Estimated by a model fitted to DFT

Formula	Theory	Remark	Separation work [J m⁻²]
Pca2₁ Bi₂MoO₆(110) covered by C2/m TaSb₂(001)	ML-r2SCAN+rVV10	this method failed a lab check: work of separation	1.91